# Output of a DFT surrogate for real and hypothetical materials (not first-principles results)

Task: estimate the ML-r2SCAN+rVV10 result for amorphous HfO2-SnO2-CaO-MgO (30 mol% SnO2, 14 mol% CaO and 11 mol% MgO, balance HfO2) (remark: a learned potential made the glass).
Answer: Young's modulus 128 GPa

Task: estimate the ML-r2SCAN+rVV10 result for amorphous Se43Ge34Te23 (remark: a learned potential made the glass).
Answer: Young's modulus 19.3 GPa

Task: estimate the ML-r2SCAN+rVV10 result for amorphous HfO2-SiO2-Al2O3 (38.9 mol% SiO2 and 14.3 mol% Al2O3, balance HfO2) (remark: a learned potential made the glass).
Answer: Young's modulus 111 GPa

Task: estimate the ML-r2SCAN+rVV10 result for amorphous Y2O3-SiO2-Al2O3-SrO (31.4 mol% Y2O3, 11.4 mol% Al2O3 and 7.1 mol% SrO, balance SiO2) (remark: a learned potential made the glass).
Answer: Young's modulus 98 GPa

Task: estimate the ML-r2SCAN+rVV10 result for amorphous In0.97Sn0.03O1.515 (remark: a learned potential made the glass).
Answer: Young's modulus 110 GPa

Q: What does ML-r2SCAN+rVV10 give for amorphous Na2O/P2O5-doped SiO2 (14 mol% Na2O and 2.3 mol% P2O5) (remark: a learned potential made the glass)?
A: The Young's modulus is 54 GPa.

Task: estimate the ML-r2SCAN+rVV10 result for amorphous HfO2-ZrO2-Nb2O5-La2O3 (38 mol% ZrO2, 11.7 mol% Nb2O5 and 11 mol% La2O3, balance HfO2) (remark: a learned potential made the glass).
Answer: Young's modulus 116 GPa

Task: estimate the ML-r2SCAN+rVV10 result for amorphous SiO2-doped ZnO (5 mol% SiO2) (remark: a learned potential made the glass).
Answer: Young's modulus 86 GPa

Q: What does ML-r2SCAN+rVV10 give for amorphous In0.62Bi0.38O1.5 (remark: a learned potential made the glass)?
A: The Young's modulus is 69 GPa.

Task: estimate the ML-r2SCAN+rVV10 result for amorphous Ga40Te23S21Se16 (remark: a learned potential made the glass).
Answer: Young's modulus 35.1 GPa

Q: What does ML-r2SCAN+rVV10 give for amorphous Te77Ge18Se5 (remark: a learned potential made the glass)?
A: The Young's modulus is 18.9 GPa.

Q: What does ML-r2SCAN+rVV10 give for amorphous Si47As29Te24 (remark: a learned potential made the glass)?
A: The Young's modulus is 40.9 GPa.